Machine-learning estimates, not calculations

Calculations on S on N's site next to interstitial Cr in wurtzite AlN (P63mc) with ML-HSE06 hybrid DFT (remark: shallow levels aren't counted) yield a transition level above valence band (+1/0) of 4.74 eV.
Calculations on the Nb–Nb complex (Nb_Hf–Nb_Hf) in m-HfO2 with ML-estimated HSE06 hybrid DFT (remark: shallow levels aren't counted) yield a transition level above valence band (+2/+1) of 3.51 eV.
With ML-predicted HSE06 hybrid DFT, we obtain for the N–vacancy complex (N_B–V_N) in h-BN (#194) (remark: shallow levels aren't counted) a transition level above valence band (+1/0) of 2.68 eV.
Calculations on Be on Si's site next to a vacancy of Si in α-quartz SiO2 (P3221) with estimated HSE06 hybrid DFT (remark: shallow levels aren't counted) yield a transition level above valence band (-2/-4) of 5.66 eV.
With ML-predicted HSE06 hybrid DFT, we obtain for vanadium (V, which isn't a vacancy) on C's site next to a vacancy of C in 4H-SiC (P63mc) (remark: shallow levels aren't counted) a transition level above valence band (+3/+2) of 0.64 eV.
With estimated HSE06 hybrid DFT, we obtain for the Ca–Cd complex (Ca_Si–Cd_Si) in β-Si3N4 (#176) (remark: shallow levels aren't counted) a transition level above valence band (+1/0) of 0.25 eV.
With surrogate HSE06 hybrid DFT, we obtain for F on N's site next to interstitial Ga in wurtzite GaN (P63mc) (remark: shallow levels aren't counted) a transition level above valence band (0/-1) of 3.1 eV.
With ML-estimated HSE06 hybrid DFT, we obtain for the B–Cl complex (B_Si–Cl_O) in Si2N2O (#36) (remark: shallow levels aren't counted) a transition level above valence band (+1/0) of 0.17 eV.
Calculations on the As–N complex (As_In–N_P) in cubic InP (#216) with surrogate HSE06 hybrid DFT (remark: shallow levels aren't counted) yield a transition level above valence band (+1/0) of 0.57 eV.
With ML-estimated HSE06 hybrid DFT, we obtain for Ag on Zr's site next to Ta on Zr's site in HfZrO4 (Pc) (an ordered alloy) (remark: shallow levels aren't counted) a transition level above valence band (+2/+1) of 0.41 eV.
With estimated HSE06 hybrid DFT, we obtain for the Be–Si complex (Be_Al–Si_Al) in alpha-Al2O3 (#167) (remark: shallow levels aren't counted) a transition level above valence band (0/-2) of 7.36 eV.
With estimated HSE06 hybrid DFT, we obtain for an interstitial Fe atom complexed with an interstitial vanadium atom in diamond cubic Si (#227) (remark: shallow levels aren't counted) a transition level above valence band (+1/0) of 0.89 eV.
With ML-HSE06 hybrid DFT, we obtain for the F–Cr complex (F_P–Cr_i) in 3C-GaP (remark: shallow levels aren't counted) a transition level above valence band (+2/+1) of 0.71 eV.
With ML-estimated HSE06 hybrid DFT, we obtain for the Mg–W complex (Mg_Zr–W_Zr) in baddeleyite (ZrO2) (remark: shallow levels aren't counted) a transition level above valence band (-2/-3) of 5.16 eV.
With ML-HSE06 hybrid DFT, we obtain for the Ca–Fe complex (Ca_Sr–Fe_Ti) in antiferrodistortive SrTiO3 (remark: shallow levels aren't counted) a transition level above valence band (+2/+1) of 0.4 eV.
Calculations on Te on O's site next to Zr on Ga's site in β-Ga2O3 (C2/m) with ML-HSE06 hybrid DFT (remark: shallow levels aren't counted) yield a transition level above valence band (+5/+3) of 0.64 eV.